Surrogate-model predictions:

amorphous La60Y40 oxide / ML-r²SCAN+rVV10 (remark: a learned potential made the glass) / elastic modulus: 86 GPa
MgSnO$_3$ (magnesium metastannate) (space group P4mm) / ML-DFT-r2SCAN (remark: without LO-TO splitting) / highest phonon wavenumber at q = 0 (without LO–TO splitting): 698 cm-1
amorphous Al50Si50 oxynitride with 14% N / ML-r²SCAN+rVV10 (remark: a learned potential made the glass) / mass per unit volume: 2.77 g/cm^3
La3Co2Se4S4 (space group P1) / ML-DFT-r2SCAN / predicted E$_g$: 0.00 eV
TiCoSr$_2$O$_6$(100) (space group Fm$\bar{3}$m), from the bulk band edges / ML-DFT-HSE06 / VBM depth below vacuum: 5.86 eV
Ga$_5$As$_{21}$Se$_{74}$ glass (at.%) / ML-r²SCAN+D3 (remark: a learned potential made the glass) / formation energy per atom: -0.04 eV/atom
TaErB$_3$ (space group P2$_1$/m) / ML-DFT-r2SCAN / plasma frequency: 3.96 eV
orthorhombic CuO<sub>6</sub>Sr<sub>2</sub>Te (space group Cmcm, No. 63) / ML-r²SCAN+U / K$_0$: 124 GPa
Pd$_3$CrSr (space group P$\bar{3}$m1) / ML-DFT-r2SCAN / intrinsic resistivity at 300 K: 51 micro-ohm cm
CdSe (11$\bar{2}$0) (P6$_3$mc)/MgS (100) (Fm$\bar{3}$m) heterointerface / ML-r²SCAN+rVV10 with HSE06 band edges / hole barrier from the film into the substrate: 0.38 eV
AlAs (100) (F$\bar{4}$3m)/LaSe (100) (Fm$\bar{3}$m) junction / ML-r²SCAN+rVV10 (remark: this method failed a lab check) / ideal work of separation: 1.44 J m-2
β-Al$_{1.25}$In$_{0.25}$Ga$_{0.5}$O$_3$/β-Al$_{1.5}$In$_{0.25}$Ga$_{0.25}$O$_3$, strained to β-AlIn$_{0.5}$Ga$_{0.5}$O$_3$ (001) / an ML model of a dielectric-dependent hybrid with spin–orbit coupling (remark: this method failed a lab check) / electron barrier from the first layer into the second layer: 0.20 eV
Y$_2$BaS$_4$ (space group Cmcm) / ML-DFT-HSE06 / predicted E$_g$: 2.22 eV
AuIr/a-ZrO$_2$ stack / ML-DFT-r2SCAN (remark: a learned potential made the glass) / work per unit area to separate the interface without relaxation: 0.76 J m-2
PbS$_2$ (lead disulfide) (space group P$\bar{3}$m1), neutral Pb-site vacancy, in the lead-rich limit / ML-r²SCAN+rVV10 / defect formation enthalpy ΔH$_f$: 2.46 eV
amorphous SiO2/HfO2 with an oxide layer of 50% Sc and 50% V / ML-DFT-r2SCAN (remark: a learned potential made the glass; this method failed a lab check; the HfO2 is largely crystalline) / ΔVt: -0.157 V